These calculated values have been blurred a little, so none is exact

Calculations on the Ca_Hf-Cu_i pair in monoclinic HfO2 with approximate HSE06 yield a pair binding energy for a Fermi level at the conduction band's bottom of 0.13 eV.